ML estimates for known or invented materials (not first-principles results).

Nb1 O5 P1 (#92), temperature: 300 | ML-DFT (r2SCAN) | mean lattice thermal conductivity with one isotope of each element at 300 K by the Boltzmann equation in r2SCAN: 4 W/(m K)
O5 Pt1 S2 (#15), 300 K | ML-r2SCAN+rVV10 | isotopically pure lattice thermal conductivity: 3 W/(m K)
Ga2 O9 Y4 (#60), 300 K | ML-DFT (r2SCAN) | isotopically pure lattice thermal conductivity: 2.9 W/(m K)
Ba3 Cu2 Rb2 S10 Sb2 (#12), 300 K | ML-r2SCAN+rVV10 | isotopically pure lattice thermal conductivity: 0.6 W/(m K)
Ge1 Na4 S4 (#2), 300 K | ML-DFT (r2SCAN) | isotopically pure lattice thermal conductivity: 1.0 W/(m K)
CaAu2SnS4 (I222), temperature: 300 | ML-r2SCAN+rVV10 | mean lattice thermal conductivity with one isotope of each element at 300 K by the Boltzmann equation in r2SCAN: 1.1 W/(m K)
Ba1 Mn1 O6 Rh1 (#198), 300 K | ML-DFT (r2SCAN) | isotopically pure lattice thermal conductivity: 5 W/(m K)
Ba3 Bi4 (#198) | ML-DFT (r2SCAN) | mean lattice thermal conductivity with one isotope of each element at 300 K by the Boltzmann equation in r2SCAN: 0.5 W/(m K)